Neural-network predictions (not first-principles results).

[ML-r²SCAN] tetragonal HgCdSi2P4 (space group I-4), temperature: 300: average LTC at 300 K excluding isotope scattering, from r2SCAN Boltzmann transport calculations = 5.6 W/m·K
[ML-r²SCAN] monoclinic Cu2MnHfS4 (space group C2/m), at 300 K: lattice thermal conductivity without isotope scattering = 1.72 W/m·K